Rough figures, taken from calculations and perturbed at random

monoclinic HfO2 in P21/c, extra Cu atom between lattice sites with substitutional S on the O site as its nearest neighbour
functional: approximate HSE06
remark: a level of S_O–Cu_i may be missing
+2/+1 ionization level above the VBM: 1.86 eV

2H-AlN, Be_Al-Y_Al complex
functional: approximate HSE06
remark: the host may rearrange around Be_Al–Y_Al(+1)
thermodynamic charge transition level (+1/0) from the valence band: 0.21 eV

monoclinic ZrO2, Ta-on-Zr substitution directly beside a vacancy on the O sublattice
functional: approximate HSE06
+3/+2 thermodynamic level below the CBM: 2.29 eV

theta-Al2O3 in C2/m, complex of a vacant aluminum site and a vacancy on the oxygen site
functional: approximate HSE06
remark: v_Al(-3) may not be converged
fixed-charge binding energy (q = -1): 4.62 eV